Estimates for ideal, clean interfaces

{"compound": "I4/mmm Bi₂O₂Se(112)/I4/mmm K₂MgH₄(001) stack", "method": "ML-predicted r2SCAN+rVV10", "work of separation W_sep [J/m²]": 0.45}
{"compound": "P6/mmm YCu5(0001) on P-3m1 SrZn2As2(0001)", "method": "ML-predicted r2SCAN+rVV10", "remark": "this method failed a lab check: work of separation", "work of separation W_sep [J/m²]": 1.85}
{"compound": "Pbcn V₂C(110)/I4/mmm Ca₂ZnN₂(001) stack", "method": "ML-predicted r2SCAN+rVV10", "remark": "this method failed a lab check: work of separation", "work of separation W_sep [J/m²]": 2.45}
{"compound": "F4̄3m GaAs(110)/Pm3̄m CsPbF₃(110) stack", "method": "ML-predicted r2SCAN+rVV10", "work of separation W_sep [J/m²]": 0.51}